Rough figures, taken from calculations and perturbed at random

HfZrO4 (Pc), La on Hf's site next to Ti on Hf's site, an ordered alloy; approximate hybrid DFT (HSE06) (remark: the host may rearrange around La_Hf–Ti_Hf(+1)); transition level above valence band (+1/0) 0.45 eV
diamond cubic silicon (Fd-3m, no. 227), Te_Si-Au_Si pair; approximate hybrid DFT (HSE06); transition level above valence band (0/-1) 0.55 eV
4H-SiC (P63mc), P on C's site next to a vacancy of Si; approximate hybrid DFT (HSE06) (remark: P_C–v_Si(-1) can rearrange into a lower defect; P_C–v_Si can rearrange into a lower defect); transition level above valence band (-1/-2) 2.05 eV